Machine-learning estimates, not calculations

With ML-predicted HSE06, we obtain for interstitial Cr beside In on the Mo site in bulk 2H-MoS2 a binding energy for all-neutral constituents of 3.49 eV. Calculations on O in place of one Mg atom paired with Y at a Mg site in MgO (space group Fm-3m) with ML-predicted HSE06 yield a binding energy, neutral complex from neutral partners of 3.17 eV. Calculations on one Cl atom in an interstitial position adjacent to Nb at a site normally held by Al in wurtzite AlN with ML-estimated HSE06 yield a complex binding energy for total charge +1 of 1.68 eV. With estimated r2SCAN, we obtain for O-site P with an adjacent O vacancy carrying total charge -1 in Al2O3 (θ-phase) an energy barrier for diffusion (excluding formation) of 4.34 eV. Calculations on S_int, q = 0 in Hf0.5Zr0.5O2 in hafnia's polar orthorhombic form, with Hf and Zr in alternate (001) planes with ML-estimated HSE06 yield a migration energy of 1.01 eV. With ML-HSE06, we obtain for the B_Si-Pd_Si complex in c-Si (remark: shallow levels aren't counted) a transition level below conduction band (0/-1) of 0.44 eV. With ML-predicted r2SCAN, we obtain for Sb(Ca) diffusing via V(Ca) in the +1 charge state in CaF2 (fluorite-type) an activation energy for migration of 2.82 eV. With ML-estimated HSE06, we obtain for a complex of an extra Ga atom between lattice sites and Be at a site normally held by Ga at nearest-neighbour separation in wurtzite GaN (space group P63mc) a pair binding energy at total charge +2 of 4.18 eV.